Estimates for ideal, clean interfaces

crystal	functional	remark	result
tetragonal AgTaF₆(001) on cubic K₂PtCl₆(100)	ML-predicted r2SCAN+rVV10	-	ideal work of separation (W_sep) 0.53 J/m^2
film of Ca(111) on V₂O₅(001)	ML-predicted r2SCAN+rVV10	this method failed a lab check: a work of adhesion's change between two substrates	separation work 3.49 J/m^2
hexagonal Cd(101̄1) on c-BN(110)	ML-predicted r2SCAN+rVV10	this method failed a lab check: work of separation	ideal work of separation (W_sep) 0.55 J/m^2
Fm-3m PbSe(111) on Fm-3m Cs2TeCl6(111)	ML-predicted r2SCAN+rVV10	-	ideal work of separation (W_sep) 0.2 J/m^2
orthorhombic LaAsTe(001) on monoclinic NdS₂(100)	ML-predicted r2SCAN+rVV10	-	ideal work of separation (W_sep) 1.11 J/m^2
P63/mmc Dy(0001) on I4/mmm SrGa4(112)	ML-predicted r2SCAN+rVV10	-	ideal work of separation (W_sep) 2.1 J/m^2
Fm-3m Rh(100) on Fd-3m YIr2(111)	ML-predicted r2SCAN+rVV10	-	ideal work of separation (W_sep) 4.58 J/m^2
Pt(111) on LiAlO2(100) (γ-LiAlO2 structure)	ML-predicted r2SCAN+rVV10	this method failed a lab check: a work of adhesion's change between two substrates	separation work 0.65 J/m^2
cubic TmMg(100) on orthorhombic NiGe(011)	ML-predicted r2SCAN+rVV10	-	ideal work of separation (W_sep) 3.27 J/m^2
tetragonal Ta₂Se(001) on D022 NbGa₃(101)	ML-predicted r2SCAN+rVV10	-	ideal work of separation (W_sep) 0.72 J/m^2
hexagonal NbN(101̄0) on tetragonal SrS₂(112)	ML-predicted r2SCAN+rVV10	this method failed a lab check: work of separation	ideal work of separation (W_sep) 0.89 J/m^2
monoclinic Pd₅B₂(201) on rhombohedral BiFeO₃(112̄0)	ML-predicted r2SCAN+rVV10	this method failed a lab check: work of separation	ideal work of separation (W_sep) 1.79 J/m^2
Pbam Ti9Se2(100) on R-3m RbNdO2(10-14)	ML-predicted r2SCAN+rVV10	this method failed a lab check: work of separation	ideal work of separation (W_sep) 1.43 J/m^2
fcc Ni(100) on A15 Nb₃Au(100)	ML-predicted r2SCAN+rVV10	-	ideal work of separation (W_sep) 4.21 J/m^2
bcc Na(110) on hexagonal CdS(112̄0)	ML-predicted r2SCAN+rVV10	this method failed a lab check: work of separation	ideal work of separation (W_sep) 0.85 J/m^2
film of Al(001) on W₂C(111)	ML-predicted r2SCAN+rVV10	this method has passed no lab check, and failed one on pairs that react	separation work 3.21 J/m^2